Rough figures, taken from calculations and perturbed at random.

In approximate r2SCAN+rVV10, the work per unit area to separate the interface into two free surfaces associated with pyrite-type ruthenium ditelluride (100) covered by tetragonal praseodymium oxyiodide (001) is 0.2 J/m^2.
Approximate r2SCAN E_bind for O_{P}⁺ + V_{In}²⁻ ⇌ (O_{P}-V_{In})⁻ (positive = bound) for a nearest-neighbor O_{P}–V_{In} pair in zincblende InP (F-43m) (remark: O_P–v_In can rearrange into a lower defect; v_In can rearrange into a lower defect): 1.60 eV.
The approximate r2SCAN result for the E_b (solute–vacancy, positive = attractive) of vanadium migration by the vacancy mechanism in Al (Fm-3m, fcc, on Al's site, paired with a vacancy of Al) is 0.09 eV.
For the (0/+) CTL above the VBM of a nearest-neighbor N_{O}–Si_{Al} pair in corundum (Al2O3), approximate r2SCAN yields 1.2 eV.
